Rough figures, taken from calculations and perturbed at random.

Note that the approximate HSE06 + SOC bulk-to-site segregation energy for silicon contacted by amorphous Ti$_{0.33}$Si$_{0.67}$ (sample 2) with As in place of Si at site 1 of plane 2 (4 neighboring Si atoms) is about -1.16 eV.
Evaluating the impurity energy at the interface relative to the Si interior for substitutional Sb on Ge or Si sites at the Si$_{0.75}$Ge$_{0.25}$/Si(110) interface (at a coverage of 1.19 × 10¹⁴ atoms cm⁻²) (remark: the alloy is an ordered stand-in) with approximate DFT-HSE06 gives about 0.01 eV.
Note on the potassium-tin pair (K$_{i}$–Sn$_{Si}$) in low quartz (silicon dioxide) (remark: the host may rearrange around Sn_Si–K_i(0)): E$_{bind}$ (energy released on pairing) for neutral pair from neutral constituents with approximate DFT-HSE06 is 2.58 eV.
Using approximate DFT-HSE06, we find that the max. E$_{TS}$ over solute jumps for N migration by the vacancy mechanism in ZnSe (F-43m, zinc-blende, on Se's site, paired with a vacancy of Se, charge +1) is 2.67 eV.
Here the valence band offset (CaCrO$_{4}$ relative to Ge) for CaCrO$_{4}$(100) [I4$_{1}$/amd]/Ge(111) [Fd-3m] is given by approximate r2SCAN+rVV10 with HSE06 band edges as about -2.53 eV.
Approximate DFT-r2SCAN trap level E$_{t}$ − E$_{v}$ (2+/0) for the strontium-strontium pair (Sr$_{Hf}$–Sr$_{Hf}$) in o-hafnia (#29) (remark: the host may rearrange around Sr_Hf–Sr_Hf(+2)): -0.23 eV.
The approximate DFT-HSE06 trap level E$_{t}$ − E$_{v}$ (1-/2-) for Sr on Hf's site next to a vacancy of O in HfZrO4 (Pc, an ordered alloy) is about 4.85 eV.
